These calculated values have been blurred a little, so none is exact

approximate HSE06 gives substitutional Al on the Ga sublattice paired with a Ge atom occupying a Ga site in β-Ga2O3 a binding energy (positive if they attract) (Al_Ga(0) + Ge_Ga(+1) → Al_Ga–Ge_Ga(+1)) of -0.02 eV.
approximate HSE06 predicts that a complex of an extra, interstitial nitrogen atom and interstitial oxygen in silicon has a complex binding energy for total charge +1 of 2.18 eV.